Estimated by a model fitted to DFT

Within ML-r2SCAN+rVV10, ZrSiS(001) (P4/nmm) on Ti(101̄0) (P6₃/mmc) is found to have a work of separation of 2.69 J/m².
Within ML-r2SCAN+rVV10, TaP(101) (I4₁md) on ZrAl₃(001) (I4/mmm) is found to have a work of separation of 2.81 J/m².
Ti₃Al(0001) (P6₃/mmc) on Bi₂Te₂Se(0001) (R3̄m) was studied in ML-r2SCAN+rVV10 (remark: this method failed a lab check: work of separation), where its work of separation equals 1.43 J/m².
Within ML-r2SCAN+rVV10, MoO₂(100) (P4₂/mnm) on Ta₂Se(001) (P4/nmm) is found to have a work of separation of 0.45 J/m².